amorphous Hf3Al2 alloy by ML-r²SCAN (remark: a learned potential made the glass) → mass per unit volume 10.44 g/cm^3
amorphous Al43Ge35P16La6 oxide by ML-r²SCAN+rVV10 (remark: a learned potential made the glass) → mass per unit volume 3.56 g/cm^3
a-Hf–Si–O–N (28.4 at.% Hf, 8 at.% Si, 45.2 at.% O and 18.4 at.% N) by ML-r²SCAN+rVV10 (remark: a learned potential made the glass) → mass per unit volume 8.37 g/cm^3
amorphous Ga45Si55 by ML-r²SCAN (remark: a learned potential made the glass) → mass per unit volume 4.40 g/cm^3
a-GeAsTeS (atomic ratio Ge:As:Te:S = 7:65:3:25) by ML-r²SCAN+rVV10 (remark: a learned potential made the glass) → mass per unit volume 4.12 g/cm^3
a-GeSiSeS (atomic ratio Ge:Si:Se:S = 26:21:24:29) by ML-r²SCAN+rVV10 (remark: a learned potential made the glass) → mass per unit volume 3.28 g/cm^3
a-Hf–La–Zr–O–N (15.9 at.% Hf, 13.9 at.% La, 9.9 at.% Zr, 35.5 at.% O and 24.7 at.% N) by ML-r²SCAN+rVV10 (remark: a learned potential made the glass) → mass per unit volume 7.37 g/cm^3
a-Si–W–Zr–O (13.4 at.% Si, 11 at.% W, 5.3 at.% Zr and 70.3 at.% O) by ML-r²SCAN+rVV10 (remark: a learned potential made the glass) → mass per unit volume 4.06 g/cm^3
a-Zr–Ga–O (30.8 at.% Zr, 3 at.% Ga and 66.2 at.% O) by ML-r²SCAN+rVV10 (remark: a learned potential made the glass) → mass per unit volume 5.50 g/cm^3
amorphous Hf72Ta17Zr11 oxide by ML-r²SCAN+rVV10 (remark: a learned potential made the glass) → mass per unit volume 8.84 g/cm^3
amorphous W51Co29B20 by ML-r²SCAN (remark: a learned potential made the glass) → mass per unit volume 15.10 g/cm^3
amorphous Si93Sn7 oxynitride with 65% N by ML-r²SCAN+rVV10 (remark: a learned potential made the glass) → mass per unit volume 3.15 g/cm^3
a-Ca–Zr–Si–O (27.7 at.% Ca, 9.4 at.% Zr, 5.5 at.% Si and 57.4 at.% O) by ML-r²SCAN+rVV10 (remark: a learned potential made the glass) → mass per unit volume 3.49 g/cm^3
a-Si–Ta–Ge–O (23.5 at.% Si, 6.5 at.% Ta, 2.3 at.% Ge and 67.7 at.% O) by ML-r²SCAN+rVV10 (remark: a learned potential made the glass) → mass per unit volume 3.40 g/cm^3
a-In–Nb–O (19.5 at.% In, 14.7 at.% Nb and 65.9 at.% O) by ML-r²SCAN+rVV10 (remark: a learned potential made the glass) → mass per unit volume 5.86 g/cm^3
a-Hf–Si–Zr–O (19 at.% Hf, 7.7 at.% Si, 6.7 at.% Zr and 66.7 at.% O) by ML-r²SCAN+rVV10 (remark: a learned potential made the glass) → mass per unit volume 6.99 g/cm^3
amorphous Ta46Ti28Nb26 oxide by ML-r²SCAN+rVV10 (remark: a learned potential made the glass) → mass per unit volume 5.82 g/cm^3
a-SbTeS (atomic ratio Sb:Te:S = 27:42:31) by ML-r²SCAN+rVV10 (remark: a learned potential made the glass) → mass per unit volume 5.05 g/cm^3
a-Al–Hf–Si–Zr–O (19 at.% Al, 10.6 at.% Hf, 4.4 at.% Si, 2.6 at.% Zr and 63.5 at.% O) by ML-r²SCAN+rVV10 (remark: a learned potential made the glass) → mass per unit volume 5.39 g/cm^3
a-La–Mg–Sr–O–N (37.7 at.% La, 5.7 at.% Mg, 3.8 at.% Sr, 26.4 at.% O and 26.4 at.% N) by ML-r²SCAN+rVV10 (remark: a learned potential made the glass) → mass per unit volume 5.72 g/cm^3
a-Al–Hf–O–N (23 at.% Al, 16.6 at.% Hf, 45.9 at.% O and 14.5 at.% N) by ML-r²SCAN+rVV10 (remark: a learned potential made the glass) → mass per unit volume 6.44 g/cm^3
amorphous Nb62Sc13Si13Al12 oxide by ML-r²SCAN+rVV10 (remark: a learned potential made the glass) → mass per unit volume 3.96 g/cm^3
amorphous Si67Ga25Zn8 oxide by ML-r²SCAN+rVV10 (remark: a learned potential made the glass) → mass per unit volume 2.90 g/cm^3
amorphous FeCoSiB alloy (atomic ratio Fe:Co:Si:B = 51:22:19:8) by ML-r²SCAN (remark: a learned potential made the glass) → mass per unit volume 7.14 g/cm^3
amorphous Ba17Te83 by ML-r²SCAN+rVV10 (remark: a learned potential made the glass) → mass per unit volume 5.62 g/cm^3
amorphous Ti61Ca39 oxide by ML-r²SCAN+rVV10 (remark: a learned potential made the glass) → mass per unit volume 3.57 g/cm^3
amorphous Si63P37 oxynitride with 58% N by ML-r²SCAN+rVV10 (remark: a learned potential made the glass) → mass per unit volume 2.87 g/cm^3
a-Nb–Y–O (23.8 at.% Nb, 6.7 at.% Y and 69.5 at.% O) by ML-r²SCAN+rVV10 (remark: a learned potential made the glass) → mass per unit volume 4.62 g/cm^3
a-Si–Na–B–O (21.5 at.% Si, 14 at.% Na, 5.8 at.% B and 58.7 at.% O) by ML-r²SCAN+rVV10 (remark: a learned potential made the glass) → mass per unit volume 2.29 g/cm^3
amorphous As12Se54Te34 by ML-r²SCAN+rVV10 (remark: a learned potential made the glass) → mass per unit volume 4.92 g/cm^3
a-Hf–Ti–O (27 at.% Hf, 6.3 at.% Ti and 66.7 at.% O) by ML-r²SCAN+rVV10 (remark: a learned potential made the glass) → mass per unit volume 8.56 g/cm^3
a-Al–Ge–Hf–O (29.4 at.% Al, 5 at.% Ge, 3.8 at.% Hf and 61.8 at.% O) by ML-r²SCAN+rVV10 (remark: a learned potential made the glass) → mass per unit volume 4.24 g/cm^3